Surrogate-model predictions

Calculations on Ag(001) on YAlO3(001) (orthorhombic perovskite structure) with ML-r²SCAN+rVV10 (remark: this method failed a lab check: a work of adhesion's change between two substrates) yield a separation work of 0.92 J/m².

With ML-r²SCAN+rVV10, we obtain for GeSe(100) (Pnma) with a Sr3P4(010) (Fdd2) overlayer an ideal work of separation (W_sep) of 0.61 J/m².

With ML-r²SCAN+rVV10, we obtain for P-3m1 BaMg2Bi2(10-11) on Fdd2 Sr3As4(010) an ideal work of separation (W_sep) of 0.61 J/m².

Calculations on Co(0001) (P63/mmc) with a W2B(211) (I4/mcm) overlayer with ML-r²SCAN+rVV10 yield an ideal work of separation (W_sep) of 5.07 J/m².

Calculations on Cmce CoGe2(201) on P4/mmm NbIr(100) with ML-r²SCAN+rVV10 yield an ideal work of separation (W_sep) of 4.04 J/m².

With ML-r²SCAN+rVV10, we obtain for Mg3NF3(100) (Pm-3m) with an YPt3(110) (Pm-3m) overlayer (remark: this method failed a lab check: work of separation) an ideal work of separation (W_sep) of 1.93 J/m².

With ML-r²SCAN+rVV10, we obtain for Pm-3m Ti3InN(100) on I4/mmm In(110) an ideal work of separation (W_sep) of 2.18 J/m².

Calculations on Cs2O(10-14) (R-3m) with a SrNbO3(100) (Pnma) overlayer with ML-r²SCAN+rVV10 (remark: this method failed a lab check: work of separation) yield an ideal work of separation (W_sep) of 0.87 J/m².

With ML-r²SCAN+rVV10, we obtain for TiSi2(111) (Fddd) with a W5Si3(100) (I4/mcm) overlayer an ideal work of separation (W_sep) of 3.02 J/m².

With ML-r²SCAN+rVV10, we obtain for K2PdCl6(111) (Fm-3m) with a MoTe2(0001) (P63/mmc) overlayer an ideal work of separation (W_sep) of 0.32 J/m².

With ML-r²SCAN+rVV10, we obtain for InTaO4(010) (P2/c) with a LuPd(110) (Pm-3m) overlayer (remark: this method failed a lab check: work of separation) an ideal work of separation (W_sep) of 2.66 J/m².

Calculations on P63/mmc Er(10-10) on Fm-3m GdSb(100) with ML-r²SCAN+rVV10 yield an ideal work of separation (W_sep) of 1.97 J/m².